These calculated values have been blurred a little, so none is exact.

With approximate HSE06, the metastable charge-state transition level (0/1-) under the CBM for a pair made of a substitutional arsenic impurity at the silicon site and a substitutional nitrogen impurity at the oxygen site in alpha-quartz silica (P3₂21) is 1.60 eV.
Method: approximate HSE06; property: metastable charge-state transition level (4+/3+) under the CBM; structure: a pair made of a substitutional carbon impurity at the oxygen site and a substitutional sulfur impurity at the oxygen site in monoclinic hafnium oxide (P2₁/c) (remark: C_O–S_O(+4) may not be converged; a level of C_O–S_O may be missing); value: 3.2 eV.
For the metastable charge-state transition level (4+/3+) under the CBM for a pair made of a substitutional indium impurity at the gallium site and a substitutional sulfur impurity at the oxygen site in monoclinic gallium oxide (remark: In_Ga–S_O(+4) may not be converged), the approximate HSE06 value is 2.5 eV.
Based on approximate HSE06, the metastable charge-state transition level (1-/2-) under the CBM for a pair made of a substitutional cadmium impurity at the gallium site and a vacant gallium site in gallium nitride (remark: Cd_Ga–v_Ga can rearrange into a lower defect) is estimated at about 1.26 eV.
With the approximate HSE06 functional, the metastable charge-state transition level (1-/2-) under the CBM for Sr on Zr's site next to interstitial F in monoclinic ZrO2 (P21/c) (remark: Sr_Zr–F_i(-1) can rearrange into a lower defect; the host may rearrange around Sr_Zr–F_i(-1); Sr_Zr–F_i can rearrange into a lower defect) works out to about 2.39 eV.
System: a vacancy of Se next to a vacancy of Se in zinc-blende ZnSe (F-43m); functional: approximate HSE06; metastable charge-state transition level (3+/2+) under the CBM: 2.38 eV.
The metastable charge-state transition level (3+/2+) under the CBM for an oxygen divacancy in sinoite (disilicon dinitride oxide), according to approximate HSE06, is 6.4 eV.
The short answer is that the approximate HSE06 metastable charge-state transition level (1-/2-) under the CBM for interstitial H next to interstitial H in HfSiO4 (I41/amd) is about 3.11 eV.
Density functional theory with approximate HSE06 puts the metastable charge-state transition level (5-/6-) under the CBM for a substitutional tungsten impurity at the hafnium site in ordered Hf₀.₅Zr₀.₅O₂ (Pc, chemically ordered alloy) (remark: some electrons of W_Hf(-6) may be the host's own; W_Hf(-6) may not be converged; the host may rearrange around W_Hf(-6)) at about -0.7 eV.
For a system consisting of Ge on La's site next to a vacancy of O in hexagonal La2O3 (P-3m1), the approximate HSE06 metastable charge-state transition level (1+/0) under the CBM is 1.18 eV.
Evaluating the metastable charge-state transition level (5+/4+) under the CBM for a pair made of a substitutional lanthanum impurity at the zirconium site and a substitutional nitrogen impurity at the oxygen site in ordered Hf₀.₅Zr₀.₅O₂ (Pc, chemically ordered alloy) (remark: La_Zr–N_O(+4) has rearranged away from the named sites; La_Zr–N_O(+4) may not be converged) with approximate HSE06 gives about 4.95 eV.
Evaluating the metastable charge-state transition level (2-/3-) under the CBM for a pair made of a substitutional magnesium impurity at the titanium site and a substitutional scandium impurity at the titanium site in antiferrodistortive strontium titanate (remark: sensitive to the host's soft mode; the perfect host can distort, which the reference lacks) with approximate HSE06 gives 3.3 eV.
With exchange and correlation described by approximate HSE06, the metastable charge-state transition level (1+/0) under the CBM for a pair made of a substitutional nitrogen impurity at the oxygen site and a substitutional titanium impurity at the hafnium site in polar orthorhombic hafnium oxide (Pca2₁) is about 3.9 eV.
Within approximate HSE06, the metastable charge-state transition level (1-/2-) under the CBM for a substitutional strontium impurity at the zirconium site in monoclinic zirconia comes to 4.3 eV.
In the case of a pair made of a substitutional silicon impurity at the hafnium site and a substitutional tantalum impurity at the hafnium site in ordered Hf₀.₅Zr₀.₅O₂ (Pc, chemically ordered alloy), the metastable charge-state transition level (1+/0) under the CBM from approximate HSE06 is about 0.58 eV.
The metastable charge-state transition level (1+/0) under the CBM for a pair made of a substitutional silicon impurity at the hafnium site and an oxygen interstitial in ordered Hf₀.₅Zr₀.₅O₂ (Pc, chemically ordered alloy), according to approximate HSE06, is about 4.23 eV.
The approximate HSE06 prediction for the metastable charge-state transition level (1+/0) under the CBM of a pair made of a substitutional beryllium impurity at the gallium site and a substitutional carbon impurity at the oxygen site in β-gallium oxide (C2/m) is about 0.53 eV.
